Machine-learning estimates, not calculations

Q: What does ML-predicted r2SCAN+rVV10 give for cubic RuAl(110) covered by fcc Ag(100)?
A: The work of separation W_sep is 2.86 J/m^2.

Task: estimate the ML-predicted r2SCAN+rVV10 result for paraelectric BaAl2O4(0001) covered by hexagonal Ru(0001) (remark: this method failed a lab check: work of separation).
Answer: work of separation W_sep 1.31 J/m^2

Q: What does ML-predicted r2SCAN+rVV10 give for tetragonal YB4(110) covered by fcc Au(100)?
A: The work of separation W_sep is 3.02 J/m^2.

Q: What does ML-predicted r2SCAN+rVV10 give for wurtzite CuI(0001)B covered by rhombohedral SbI3(01-12)?
A: The work of separation W_sep is 0.19 J/m^2.

Task: estimate the ML-predicted r2SCAN+rVV10 result for cubic ZnSe(100) covered by PbFCl-type CaHBr(001).
Answer: work of separation W_sep 0.38 J/m^2

Q: What does ML-predicted r2SCAN+rVV10 give for Pm-3m TmIn3(111) on Fm-3m Cs2SnCl6(111) (remark: this method failed a lab check: work of separation)?
A: The work of separation W_sep is 0.72 J/m^2.

Task: estimate the ML-predicted r2SCAN+rVV10 result for P6/mmm TaB2(0001) on F-43m InP(111)B (remark: this method failed a lab check: work of separation).
Answer: work of separation W_sep 3.65 J/m^2

Q: What does ML-predicted r2SCAN+rVV10 give for cubic ScPtSb(110) covered by monoclinic Sc2Si2O7(010)?
A: The work of separation W_sep is 1.34 J/m^2.

Task: estimate the ML-predicted r2SCAN+rVV10 result for Fm-3m ScAs(100) on R-3m Ba3Nb2O8(01-12) (remark: this method failed a lab check: work of separation).
Answer: work of separation W_sep 1.03 J/m^2

Q: What does ML-predicted r2SCAN+rVV10 give for Ag(001) deposited on K-ended cubic perovskite-structured KMgF3(001) (remark: this method failed a lab check: a work of adhesion's change between two substrates)?
A: The work of separation W_sep is 0.3 J/m^2.

Task: estimate the ML-predicted r2SCAN+rVV10 result for CuZn(110) deposited on Si3N4(0001) (β-silicon nitride type) (remark: this method failed its lab check).
Answer: work of separation W_sep 1.37 J/m^2

Q: What does ML-predicted r2SCAN+rVV10 give for defect chalcopyrite ZnAl2Te4(100) covered by tetragonal MgSiAs2(101)?
A: The work of separation W_sep is 0.65 J/m^2.

Task: estimate the ML-predicted r2SCAN+rVV10 result for C2/m TaSb2(20-1) on Fm-3m CaS(100) (remark: this method failed a lab check: work of separation).
Answer: work of separation W_sep 0.39 J/m^2

Q: What does ML-predicted r2SCAN+rVV10 give for P63/mmc Ti3Al(0001) on Pm-3m HoRh(111)?
A: The work of separation W_sep is 3.68 J/m^2.

Task: estimate the ML-predicted r2SCAN+rVV10 result for layered LiNbO2(0001) covered by tetragonal Cu2CdSiTe4(110).
Answer: work of separation W_sep 0.49 J/m^2

Q: What does ML-predicted r2SCAN+rVV10 give for Pb(111) deposited on YB-ended aluminium diboride-structured YB2(11−21) (remark: this method has passed no lab check, and failed one on pairs that react)?
A: The work of separation W_sep is 1.32 J/m^2.

Task: estimate the ML-predicted r2SCAN+rVV10 result for orthorhombic Pt3Ge2(100) covered by fcc Pt(100).
Answer: work of separation W_sep 3.71 J/m^2

Q: What does ML-predicted r2SCAN+rVV10 give for tetragonal YPO4(100) covered by orthorhombic PdGe(011) (remark: this method failed a lab check: work of separation)?
A: The work of separation W_sep is 0.49 J/m^2.

Q: What does ML-predicted r2SCAN+rVV10 give for L-Mg2NF(101) covered by tetragonal BaSrTi2O6(100) [perovskite (110)]?
A: The work of separation W_sep is 1.21 J/m^2.

Q: What does ML-predicted r2SCAN+rVV10 give for wurtz-stannite Cu2ZnSiS4(010) covered by hexagonal InN(0001)B?
A: The work of separation W_sep is 1.12 J/m^2.

Task: estimate the ML-predicted r2SCAN+rVV10 result for pyrochlore La2Zr2O7(110) covered by fcc Rh(110) (remark: this method failed a lab check: work of separation).
Answer: work of separation W_sep 1.34 J/m^2

Task: estimate the ML-predicted r2SCAN+rVV10 result for monoclinic NbTe2(10-1) covered by hexagonal BaAg5(10-10).
Answer: work of separation W_sep 1.05 J/m^2

Task: estimate the ML-predicted r2SCAN+rVV10 result for Im-3m W(110) on P63/mmc InGaO3(0001) (remark: this method failed a lab check: work of separation).
Answer: work of separation W_sep 2.53 J/m^2

Task: estimate the ML-predicted r2SCAN+rVV10 result for tetragonal ZnCN2(100) covered by orthorhombic BaI2(001).
Answer: work of separation W_sep 0.71 J/m^2